Every entry in this file is a machine-learned estimate of what the listed functional would return, not a calculated or measured result. Some random noise has been added.

The short answer is that the ML-predicted r2SCAN+rVV10 work of adhesion (energy per area to part the interface into relaxed surfaces, leaving the impurity where the energy is lower) for the interface between Cu(001) and WC-terminated ζ-Fe2N-type W2C(110) containing carbon at a coverage of 1/4 ML (remark: this method has passed no lab check, and failed one on pairs that react) is about 2.4 J m⁻².
For Ir(001) bonded to Co2Si-type Ni2Si(210) with 13.7 atoms/nm² of hydrogen in between (remark: not checked against measurements), ML-predicted r2SCAN meta-GGA gives the relaxed work of separation (impurity left on the energetically preferred surface) as 2.0 J m⁻².
For the relaxed work of separation for the Sc(0001)/B-terminated aluminium diboride-type HfB2(0001) junction incorporating a sheet density of 8.4e14 carbon atoms per cm² (remark: this method has passed no lab check, and failed one on pairs that react), the ML-predicted r2SCAN+rVV10 value is 4.10 J m⁻².
With ML-predicted r2SCAN meta-GGA, the work of separation after relaxation for an overlayer of Rh(111) on rock salt-type MgO(110) with an amount of nitrogen equivalent to 1/3 ML at the buried interface (remark: not checked against measurements) is about 1.04 J m⁻².
ML-predicted r2SCAN meta-GGA relaxed separation work for the Ru(0001)/Ti-terminated tetragonal perovskite-type PbTiO3(100) stack with 13.0 manganese atoms per square nanometre between the layers (remark: not checked against measurements): 2.3 J m⁻².
The relaxed interfacial work of separation that ML-predicted r2SCAN+rVV10 assigns to Ni(111) deposited over carbon at a coverage of 0.57 ML on Al2O3(11-20) (corundum type) (remark: this method failed a lab check: a work of adhesion's change between two substrates) is about 0.3 J m⁻².
Applied to the Al3Sc(111)/TaN(001) (rock salt type) interface with sulfur impurities at 7.6e14 cm⁻² (remark: not checked against measurements), ML-predicted r2SCAN meta-GGA gives the impurity-modified work of separation as 1.2 J m⁻².
In the case of Pb(111) bonded to Ti-terminated Mn5Si3-type Ti5Si3(10-11) with 8.2e14 nitrogen atoms per square centimetre in between (remark: not checked against measurements), the interfacial work of separation (both surfaces relaxed, impurity retained by the one that binds it more strongly) from ML-predicted r2SCAN meta-GGA is 0.1 J m⁻².
The entry for Nb(110) on Ta-terminated TaN(0001) (tungsten carbide type) with an amount of chlorine equivalent to 0.85 ML between them (remark: this method has passed no lab check, and failed one on pairs that react) records the ML-predicted r2SCAN+rVV10 film-substrate work of separation (including relaxation, with the impurity remaining on the surface where it is more stable) as 1.0 J m⁻².
When a layer of Co(0001) on a substrate of fluorite-type CaF2(111) with a sheet density of 9.2e14 manganese atoms per cm² sandwiched between them (remark: not checked against measurements) is treated with ML-predicted r2SCAN meta-GGA, the relaxed film-substrate work of separation is 0.7 J m⁻².
Property: relaxed work of separation (cost per unit area of detaching the film, with the impurity on the more favourable face); system: Ir(111) bonded to rutile-type RuO2(110) with an amount of oxygen equivalent to 3/4 ML in between (remark: this method has passed no lab check, and failed one on pairs that react); ML-predicted r2SCAN+rVV10 value: about 0.5 J m⁻².
ML-predicted r2SCAN meta-GGA puts the relaxed separation work (lower of the values for leaving the impurity on the film or on the substrate) for the Pd(001)/HfO2(210) (polar orthorhombic hafnia type) interface with sulfur at an areal density of 13.1 nm^-2 (remark: not checked against measurements) at about 0.2 J m⁻².
